Estimated by a model fitted to DFT

At the ML-HSE06 level, P in place of one In atom paired with a vacancy on the In site in bixbyite In2O3 shows an equilibrium binding energy at the host's own trapped hole's level of 0.43 eV. According to surrogate HSE06, B on Mg's site next to In on Mg's site in rock-salt MgO has an energy gain upon B_Mg(-2) + In_Mg(0) → B_Mg–In_Mg(-2) of 1.71 eV. At the ML-predicted HSE06 level, a complex of arsenic replacing an oxygen atom and an extra, interstitial oxygen atom in β-Ga2O3 shows a binding energy for all-neutral constituents of 1.18 eV. At the estimated HSE06 level, the nearest-neighbour configuration of a single F interstitial and one Cu atom in an interstitial position in monoclinic HfO2 shows a binding energy with the Fermi level at the host's own trapped hole's level of -0.32 eV. At the ML-estimated HSE06 level, a single F interstitial and substitutional N on the F site on neighbouring sites in CaF2 [Fm-3m] shows an energy gain upon N_F(-2) + F_i(-1) → N_F–F_i(-3) of -0.66 eV. According to ML-estimated HSE06, Ca on Ti's site next to a vacancy of O in rutile TiO2 has a fixed-charge binding energy for Ca_Ti(-2) + v_O(+1) → Ca_Ti–v_O(-1) of 0.22 eV. At the ML-predicted HSE06 level, a beryllium atom at an interstitial site paired with a F_i interstitial in hexagonal GaN shows a neutral-state association energy of 4.14 eV. According to estimated HSE06, the Cl_Si-Be_i complex in diamond cubic Si [Fd-3m] has a pair binding energy at total charge +1 of 1.47 eV.